Estimated by a model fitted to DFT

| Formula | Theory | Remark | Work of separation [J/m2] |
|---|---|---|---|
| P6/mmm NdGa2(0001) on P-3m1 SrMg2As2(0001) | ML-predicted r2SCAN+rVV10 | this method failed a lab check: work of separation | 1.7 |
| hexagonal CrSi2(10-10) on orthorhombic LaGaO3(001) | ML-predicted r2SCAN+rVV10 | - | 1.8 |
| I4/mmm VNi3(001) on Pnma SrRuO3(010) | ML-predicted r2SCAN+rVV10 | - | 4.8 |
| tetragonal W2B(001) on tetragonal WB(112) | ML-predicted r2SCAN+rVV10 | - | 5.6 |
| AlB2-type YSi2(11-20) on rhombohedral InSe(0001) | ML-predicted r2SCAN+rVV10 | this method failed a lab check: work of separation | 0.5 |
| trigonal Sb2Te(0001) on hexagonal Li3P(0001) | ML-predicted r2SCAN+rVV10 | this method failed a lab check: work of separation | 0.5 |
| P63/mmc BN(0001) on P-3m1 AgScSe2(10-10) | ML-predicted r2SCAN+rVV10 | - | 0.3 |
| R-3c AlF3(10-14) on F-43m BeS(110) | ML-predicted r2SCAN+rVV10 | - | 1.1 |